Machine-learning estimates, not calculations

{"formula": "CoSi₂(110)/Nb₃Ge(110) junction", "xc": "estimated r2SCAN+rVV10", "work of separation [J/m²]": 4.42}
{"formula": "Fm-3m Pd(110) on Pnma CaTiO3(100)", "xc": "estimated r2SCAN+rVV10", "remark": "this method failed a lab check: work of separation", "work of separation [J/m²]": 1.37}